Estimates from a network trained on simulations for known or invented materials (not calculations)

Calculations on HfO2 with a crystalline NbCo overlayer with ML-r²SCAN (remark: a learned potential made the glass; this method failed a lab check) yield an effective work function of the metal on the dielectric of 3.95 eV.
With ML-r²SCAN, we obtain for Al2O3 with a crystalline Ta3HfC4 overlayer (remark: a learned potential made the glass; this method failed a lab check) an effective work function of the metal on the dielectric of 3.79 eV.
With ML-r²SCAN, we obtain for Al2O3 with a crystalline Ta3HfN4 overlayer (remark: a learned potential made the glass; this method failed a lab check) an effective work function of the metal on the dielectric of 4.72 eV.
Calculations on Al2O3 with a crystalline VN overlayer, with 4.5 O/nm² at the interface with ML-r²SCAN (remark: a learned potential made the glass; this method failed a lab check) yield an effective work function of the metal on the dielectric of 5.59 eV.
Calculations on Al2O3 with a CrW overlayer with ML-r²SCAN (remark: a learned potential made the glass; this method failed a lab check) yield an effective work function of the metal on the dielectric of 4.07 eV.
Calculations on ZrO2 with a crystalline W3Ru overlayer with ML-r²SCAN (remark: a learned potential made the glass; this method failed a lab check) yield an effective work function of the metal on the dielectric of 4.12 eV.
Calculations on ZrO2 with a crystalline Nb3ScC4 overlayer, with 7 O/nm² at the interface with ML-r²SCAN (remark: a learned potential made the glass; this method failed a lab check) yield an effective work function of the metal on the dielectric of 3.79 eV.
With ML-r²SCAN, we obtain for HfO2 with a crystalline Pd3Zr overlayer (remark: a learned potential made the glass; this method failed a lab check) an effective work function of the metal on the dielectric of 4.14 eV.
Calculations on Al2O3 with a crystalline NbN overlayer with ML-r²SCAN (remark: a learned potential made the glass; this method failed a lab check) yield an effective work function of the metal on the dielectric of 3.42 eV.
Calculations on ZrO2 with a Rh3Bi overlayer with ML-r²SCAN (remark: a learned potential made the glass; this method failed a lab check) yield an effective work function of the metal on the dielectric of 4.51 eV.
Calculations on ZrO2 with a crystalline FeNbN2 overlayer, with 7 O/nm² at the interface with ML-r²SCAN (remark: a learned potential made the glass; this method failed a lab check) yield an effective work function of the metal on the dielectric of 5.08 eV.
With ML-r²SCAN, we obtain for SiO2 with a crystalline Zr3NbN4 overlayer (remark: a learned potential made the glass; this method failed a lab check) an effective work function of the metal on the dielectric of 3.22 eV.